Surrogate-model predictions

1. Pm-3n W(100) on Fm-3m CsH(100): surrogate r²SCAN+rVV10 (remark: this method failed a lab check: work of separation) ideal work of separation (W_sep) 1.2 J/m2
2. SrSn(010) [Cmcm]/Fe2B(101) [I4/mcm] interface: surrogate r²SCAN+rVV10 ideal work of separation (W_sep) 1.5 J/m2
3. Fm-3m AcH2(111) on I4/mmm Ba2ZrS4(001): surrogate r²SCAN+rVV10 (remark: this method failed a lab check: work of separation) ideal work of separation (W_sep) 0.9 J/m2
4. LaB6(111) [Pm-3m]/Ti3O(0001) [P-31c] interface: surrogate r²SCAN+rVV10 ideal work of separation (W_sep) 3.3 J/m2
5. ScPd3(100) [Pm-3m]/SiO2(001) [P41212] interface: surrogate r²SCAN+rVV10 (remark: this method failed a lab check: work of separation) ideal work of separation (W_sep) 2.3 J/m2
6. Mo3Al2C(100) [P4132]/PdCoO2(01-15) [R-3m] interface: surrogate r²SCAN+rVV10 ideal work of separation (W_sep) 4 J/m2
7. LaRu2(100) [Fd-3m]/Ni3Sn4(001) [C2/m] interface: surrogate r²SCAN+rVV10 ideal work of separation (W_sep) 2.7 J/m2
8. Co2FeSi(110) [Fm-3m]/InTe(110) [Fm-3m] interface: surrogate r²SCAN+rVV10 ideal work of separation (W_sep) 1.9 J/m2